{"formula": "CaAgP(0001)/Ca₄As₂O(001) stack", "xc": "ML-r²SCAN+rVV10 with HSE06 band edges", "valence band offset Ev(CaAgP) − Ev(Ca₄As₂O) [eV]": 1.38}
{"formula": "HfS₂(0001)/Si(100) stack, lattice match 4", "xc": "ML-r²SCAN+rVV10 with HSE06 band edges", "valence band offset Ev(HfS₂) − Ev(Si) [eV]": -0.79}
{"formula": "Fm-3m Li2S(110) on Pnna BiNbO4(010)", "xc": "ML-r²SCAN+rVV10 with HSE06 band edges", "valence band offset Ev(Li₂S) − Ev(BiNbO₄) [eV]": 1.14}
{"formula": "ScNiSb(110)/Zn₂SnO₄(100) [spinel (110)] stack", "xc": "ML-r²SCAN+rVV10 with HSE06 band edges", "valence band offset Ev(ScNiSb) − Ev(Zn₂SnO₄) [eV]": 2.74}
{"formula": "Fm-3m Mg2Ge(110) on Pbca HfO2(001), fit 2", "xc": "ML-r²SCAN+rVV10 with HSE06 band edges", "valence band offset Ev(Mg₂Ge) − Ev(HfO₂) [eV]": 4.87}
{"formula": "CsBr(110)/ScVO₄(100) stack", "xc": "ML-r²SCAN+rVV10 with HSE06 band edges", "valence band offset Ev(CsBr) − Ev(ScVO₄) [eV]": 1.42}
{"formula": "InGaSb₂(100) [zincblende (110)]/SrY₂O₄(001) stack", "xc": "ML-r²SCAN+rVV10 with HSE06 band edges", "valence band offset Ev(InGaSb₂) − Ev(SrY₂O₄) [eV]": 2.98}
{"formula": "BaO(100)/Ba₂ZrO₄(001) stack", "xc": "ML-r²SCAN+rVV10 with HSE06 band edges", "valence band offset Ev(BaO) − Ev(Ba₂ZrO₄) [eV]": 0.68}